All results below come from a machine-learned surrogate that estimates what the named method would give; none is a calculation or measurement. Some random noise has been added.

The surrogate r2SCAN value of the interfacial dopant segregation energy for one Al atom in place of a host Si atom at the Ti3Ga/Si(111) interface (remark: an idealized interface) is -1.5 eV.
[surrogate HSE06] The neutral-pair binding energy (positive when the pair is more stable than its separate neutral parts) for the Mn_i defect adjacent to interstitial Ag in CdTe is about 0.7 eV.
Turning to substitutional Nb on the Si site and one Li atom in place of a host Si atom in adjacent positions in the Si lattice, the surrogate HSE06 pairing energy (isolated neutral defects minus neutral pair, positive if bound) amounts to about 3.1 eV.
Question: For the Cl interstitial located at the Si(110)/Cu (fcc) boundary (remark: an idealized interface), what is the bulk-to-interface transfer energy (dopant energy at the best interface site minus that in the semiconductor) in surrogate r2SCAN? Answer: -1.43 eV.
For the relaxed work of separation (impurity left on the energetically preferred surface) of the interface between Cu(111) and lithium metasilicate-type Li2SiO3(100) containing S impurities at 9.4e14 cm⁻² (remark: not checked against measurements), surrogate r2SCAN yields about 0.2 J/m2.
Density functional theory with surrogate r2SCAN puts the segregation energy (best interface site versus semiconductor bulk, negative values favour pile-up) for P occupying one Si site sitting between the V3Ge film and the Si(111) surface (remark: an idealized interface) at about -1.50 eV.
For the nearest-neighbour pair of the Hf_Ge substitutional defect and Cu at an interstitial site in germanium, the neutral-state binding energy at the surrogate HSE06 level of theory is 0.68 eV.
Evaluating the pair binding energy for substitutional Ni on the Si site directly beside N at a site normally held by Si in SiGe (F-43m) (remark: all defects neutral) with surrogate HSE06 gives about 1.6 eV.
The surrogate HSE06 result for the incremental interstitial binding energy of the complex formed when the Mn interstitial joins the SbV cluster in Ge (Fd-3m) (remark: all defects neutral) is 3.5 eV.
Within the surrogate HSE06 approximation, the stepwise interstitial binding energy for germanium containing interstitial Hf attached to the dopant-decorated vacancy Bi2V (remark: all defects neutral) takes the value 1.97 eV.
Note on a defect pair in SiGe with the vanadium-on-Ge substitution next to a single W atom replacing Si: neutral-pair binding energy (positive when the pair is more stable than its separate neutral parts) with surrogate HSE06 is 2.7 eV.
When Mo(110)/baddeleyite-type HfO2(111) with 8.2e14 atoms/cm² of S between film and substrate (remark: not checked against measurements) is treated with surrogate r2SCAN, the relaxed interfacial work of separation is 0.05 J/m².
Density functional theory with surrogate HSE06 puts the complex binding energy (sum of the two neutral formation energies minus that of the neutral pair) for an extra Hf atom between lattice sites and the V_As defect in adjacent positions in the zinc-blende GaAs lattice at 2.4 eV.
